Formula  Symmetry  Case  Functional  Remark  Result
orthorhombic LaTi4N6  Cmcm, No. 63  -  ML-r2SCAN+rVV10, quasi-harmonic to first order  -  r²SCAN orientation-averaged coefficient of linear thermal expansion at 300 K 7.8 ppm/°C
rhombohedral bismuth  R-3m, No. 166  dilute Cr impurity  ML-r2SCAN+rVV10  -  dissolution energy from the elemental solute 1.63 eV
UAl4GaFeAg  P63/mmc  neutral Al vacancy, Al-rich  ML-DFT-r2SCAN  -  defect formation enthalpy ΔHf 1.71 eV
melt-quenched amorphous Zr–Ta–Hf–O (17.1 at.% Zr, 9.8 at.% Ta, 4.8 at.% Hf and 68.3 at.% O)  -  -  ML-r2SCAN+rVV10  a learned potential made the glass  formation energy -3.46 eV/atom
triclinic RbNbTlPO7  P-1, No. 2  -  ML-r2SCANh  without LO-TO splitting  maximum zone-center phonon frequency (no LO-TO splitting) 1088 1/cm
triclinic Ra3Sr2ScPaCo2O13  P-1, No. 2  -  ML-r2SCAN+rVV10  -  electron band mass 8.8 m₀
RbBa3Be7P7  P-3m1  -  ML-DFT-r2SCAN  -  electronic contribution to the dielectric constant 8.0
rhombohedral MgAl2Ti6N9  R3m, No. 160  -  ML-DFT-r2SCAN  -  shear elastic modulus 185 GPa
monoclinic ordered In0.5Al0.5BO3  C2/c, No. 15  (0 0 1) face, from the bulk band edges  ML-DFT-r2SCAN  -  ionization potential 7.42 eV
CuZn(110)–LiGaO2(010) interface  -  -  ML-r2SCAN+rVV10 with HSE06 band edges  -  n-type Schottky barrier 1.66 eV
orthorhombic NiGaMoO4  Imma, No. 74  -  ML-DFT-HSE06  -  predicted energy band gap 2.36 eV
Sb3Hf on top of a-Al2O3  -  -  ML-DFT-r2SCAN  a learned potential made the glass; this method failed a lab check  effective work function 4.48 eV
orthorhombic ordered Ba0.75Sr0.25Ca3Ta  Imm2, No. 44  -  ML-DFT-r2SCAN  -  shear elastic modulus 10.1 GPa
monoclinic Pt2CrSe6  C2/m, No. 12  -  ML-r2SCAN+rVV10  -  formation energy per atom -0.47 eV/atom
melt-quenched amorphous Sn–Si–Al–In–O (13.9 at.% Sn, 8.2 at.% Si, 6.8 at.% Al, 6.8 at.% In and 64.4 at.% O)  -  -  ML-DFT-r2SCAN  a learned potential made the glass  low-frequency dielectric constant 11.0
monoclinic SrBiHTeO6  P21/c, No. 14  -  ML-DFT-r2SCAN  -  electron band mass 1.06 m₀
orthorhombic LaSiN2F  C2221, No. 20  -  ML-DFT-r2SCAN  -  optical dielectric constant calculated with r2SCAN 4.71
orthorhombic GdLaO3  Pnma, No. 62  -  ML-DFT-HSE06  -  predicted energy band gap 6.02 eV
monoclinic C6H6ClNO2S  Cc, No. 9  (1 0 0) face  ML-r2SCAN+rVV10  -  ionization potential 5.81 eV
YbRh  Pnma  (210) surface  ML-DFT-r2SCAN  -  vacuum work function 3.46 eV
hexagonal SrPd3Ir2  P6/mmm, No. 191  -  ML-DFT-r2SCAN  -  predicted energy band gap 0.00 eV
junction between Al0.25Ga0.75As0.875P0.125 and InAlP (In content 31.25%) grown on GaAs(110)  -  -  ML-HSE06 with spin–orbit coupling  this method failed a lab check  conduction band offset of In0.3125Al0.6875P with respect to Al0.25Ga0.75As0.875P0.125 -0.18 eV
BL AlGaS3  -  -  ML-r2SCAN+rVV10  this method failed a lab check  W_sep 0.271 J/m²
R-3m NaTlO2(10-14) on Cmc21 Bi2SiO5(100), fit 4  -  -  ML-r2SCAN+rVV10 with HSE06 band edges  -  valence band offset of NaTlO2 with respect to Bi2SiO5 0.00 eV